Estimated by a model fitted to DFT

[ML-HSE] diamond cubic Si (space group Fd-3m), Cl on Si's site next to interstitial O: pairing energy (positive if bound) for (Cl_Si–O_i)⁺³ formed from Cl_Si⁺³ + O_i⁰ = 0.51 eV
[surrogate HSE] anatase (TiO2), complex of Mg on the Ti site and interstitial Cl: pairing energy (positive if bound) for (Mg_Ti–Cl_i)⁺¹ formed from Mg_Ti⁰ + Cl_i⁺¹ = 0.81 eV
[ML-estimated HSE] ZB GaAs, complex of W on the Ga site and interstitial Be: pairing energy (positive if bound) for (W_Ga–Be_i)⁺³ formed from W_Ga⁺¹ + Be_i⁺² = -0.24 eV
[estimated HSE] hexagonal GaN, complex of interstitial Fe and interstitial H: pairing energy (positive if bound) for Fermi level at the conduction band minimum = 0.89 eV
[ML-estimated HSE] θ-Al2O3 (space group C2/m), complex of Cu on the Al site and an Al-site vacancy: pairing energy (positive if bound) for (Cu_Al–V_Al)⁻⁵ formed from Cu_Al⁻² + V_Al⁻³ = -1.86 eV
[ML-estimated HSE] monoclinic HfZrO4 (space group Pc), complex of Ba on the Zr site and S on the O site, an ordered alloy: pairing energy (positive if bound) for neutral pair from neutral constituents = 2.7 eV
[estimated HSE] 2H-MoS2 (space group P6_3/mmc), complex of P on the S site and Se on the S site: pairing energy (positive if bound) for neutral pair from neutral constituents = -0.04 eV
[estimated HSE] 3C-SiC (space group F-43m), complex of Be on the Si site and interstitial Cu: pairing energy (positive if bound) for (Be_Si–Cu_i)⁰ formed from Be_Si⁻¹ + Cu_i⁺¹ = 1.73 eV
[ML-HSE] zinc-blende GaSb (space group F-43m), complex of Sn on the Ga site and Zn on the Ga site: pairing energy (positive if bound) for Fermi level in the middle of the gap = 0.22 eV
[ML-predicted HSE] α-quartz SiO2, complex of Sc on the Si site and interstitial K: pairing energy (positive if bound) for (Sc_Si–K_i)⁰ formed from Sc_Si⁻¹ + K_i⁺¹ = 1.34 eV
[ML-predicted HSE] monoclinic HfO2 (space group P2_1/c), complex of Li on the Hf site and Sn on the Hf site: pairing energy (positive if bound) for (Li_Hf–Sn_Hf)⁺¹ formed from Li_Hf⁺¹ + Sn_Hf⁰ = 0.2 eV
[estimated HSE] monoclinic Ga2O3, complex of interstitial Cl and interstitial Cu: pairing energy (positive if bound) for (Cl_i–Cu_i)⁰ formed from Cl_i⁻¹ + Cu_i⁺¹ = 0.95 eV
[ML-estimated HSE] rhombohedral perovskite LaAlO3, complex of B on the La site and Si on the Al site: pairing energy (positive if bound) for (B_La–Si_Al)⁻² formed from B_La⁻³ + Si_Al⁺¹ = 0.67 eV
[estimated HSE] wurtzite ZnO, complex of In on the Zn site and interstitial Li: pairing energy (positive if bound) for neutral pair from neutral constituents = -0.49 eV
[ML-HSE] diamond-cubic Ge, complex of a substitutional Te dopant and interstitial O: pairing energy (positive if bound) for neutral pair from neutral constituents = 0.11 eV
[estimated HSE] monoclinic InGaZnO4 (space group P2/m), complex of Ag on the In site and interstitial F, an ordered alloy: pairing energy (positive if bound) for (Ag_In–F_i)⁰ formed from Ag_In⁰ + F_i⁰ = 0.93 eV